# Values estimated by a neural network for real and hypothetical materials

germanium(II) fluoride (GeF2) (C2/c, monoclinic) was studied in ML-r2SCAN, where its vibrational contribution to the free energy at 50 K equals 40.4 meV/atom.
zinc copper fluoride (ZnCuF5) (C2/c, monoclinic) was studied in ML-r2SCAN, where its vibrational contribution to the free energy at 50 K equals 52.1 meV/atom.